ML-r2SCAN+rVV10 gives Br₅FrRb₄ (space group Immm) a hole density-of-states effective mass of 5.7 m0. ML-r2SCAN+rVV10, against HSE06's band edges gives interstitial Ni in SiTeS (space group P21/c) a distance of the deepest charge transition level from the closer band edge of 0.96 eV. ML-r2SCAN+U and HSE06 gives CaMo₂Se₆ (space group Pmn2₁) a largest squared electromechanical coupling factor for thickness-shear vibration of 3.5 %. ML-r2SCAN meta-GGA gives Rb3Ba2NpO6 (space group C2/m) a cohesive energy (E_coh) of 4.87 eV atom⁻¹. ML-r2SCAN meta-GGA gives CrNi₂Ru₈Zn (space group R3m) a L* of 87.7. ML-r2SCAN with HSE06 band edges gives the Li_S defect in CuLi₃S₂ (space group Ibam) (in the growth that favours it most) (remark: further charges may be stable) a formation energy at the VBM for charge state +1 of 1.40 eV. ML-r2SCAN+rVV10 predicts that WBSe3 (space group P-3m1) has an energy of the next conduction band above the lowest one of 0.26 eV. ML-r2SCAN+rVV10 predicts that Ag₂BaSi₂Sr₂ (space group R-3m) has a lowest plasmon energy ħω_pl of 9.8 eV. ML-r2SCAN+rVV10 and r2SCAN predicts that KNdS₄Si (space group P2₁) has a frequency ω of the strongest infrared-active mode of 509 cm⁻¹. ML-r2SCAN meta-GGA gives Au₇Pd₅ (space group C2/m) a minimum principal-axis bare plasma energy ħω_p,min of 5.31 eV. ML-r2SCAN meta-GGA gives B₂Ga₂K₂O₇ (space group P321) a modulus of hydrostatic compression of 57 GPa. ML-r2SCAN meta-GGA gives CuPdSb₂ (space group P-3m1) a mass density of 8.53 g/cm³. ML-r2SCAN meta-GGA predicts that Zn2In2Te5 (space group P-3m1) has a bandgap (r2SCAN, SOC not included) of 0.25 eV. ML-r2SCAN meta-GGA predicts that Ga₁₀In₅Pd₈Ta₆ (space group Cm) has a total density of states (TDOS) at E_F of 0.310 per eV per atom. ML-r2SCAN+rVV10 shifted to the HSE06 gap gives I₄MnSn (space group C2/m) a 589 nm absorption coefficient due to k-conserving transitions of 0.0 per μm. ML-r2SCAN+U shifted to the HSE06 gap gives MnZn2GeF8 (space group Cm) a Δn(λ → ∞) of 0.031. ML-r2SCAN+U gives Mg₄O₈Sr (space group R-3m) a frequency of the highest phonon mode of 861 cm⁻¹. ML-r2SCAN meta-GGA gives AsCu₃La₂Ni₄ (space group P4mm) a solar absorptance of an opaque sample of 40.8 %. ML-r2SCAN meta-GGA gives ZrTiCu2 (space group C2) an elastic stiffness C11 of 184 GPa. ML-r2SCAN meta-GGA predicts that CuMnPd₂ (space group I4/mmm) has a mean atomic volume of 14.0 Å3/atom. ML-r2SCAN meta-GGA predicts that Rh₅Si₂Y₃ (space group P4/mbm) has a v_l of 5.44 km s⁻¹. ML-r2SCAN+U and HSE06 gives FeTi4(AsO4)6 (space group Pmn21) a wavenumber of the highest-lying longitudinal polar phonon of 1008 cm⁻¹. ML-r2SCAN meta-GGA predicts that Rb₂Se₄SiSr (0 0 1) (space group I-42m) (from the bulk band edges) has an electron affinity of 1.28 eV. ML-r2SCAN meta-GGA gives Al₂MnRh₃ (space group P-3m1) an elastic stiffness C11 of 363 GPa. ML-r2SCAN+rVV10 predicts that Sr5H24C9 (space group P-1) has a hole density-of-states effective mass of 7.4 m0. ML-r2SCAN+rVV10 gives Im-3m Li(110) on Pm-3m YbHg(110) a contact potential difference Φ(Li) − Φ(YbHg) of -0.18 eV. ML-r2SCAN meta-GGA predicts that Ag₅Al₄Ba₃Ga₉Zr₃ (space group C2/m) has a R(450 nm) of 55.0 %. ML-r2SCAN with HSE06 band edges gives the Sb_Sn defect in Na₂S₄SnZn (space group Pmn2₁) (remark: further charges may be stable) a trap depth E_c − E_t (+1/0) of 1.08 eV. ML-r2SCAN+rVV10 gives spinel In₂NiO₄ a cohesive energy (E_coh) of 4.64 eV atom⁻¹. ML-r2SCAN meta-GGA predicts that Cu₆MgPd₉Sb₄ (space group P4/mmm) has a DOS at E_F with SOC of 0.388 per eV per atom. ML-r2SCAN meta-GGA gives MnZr₂ (space group I4/mmm) a degree of transport spin polarisation of 15 %. ML-r2SCAN meta-GGA predicts that Zr3Be4Bi2 (space group P-3m1) has an elastic stiffness C12 of 56 GPa.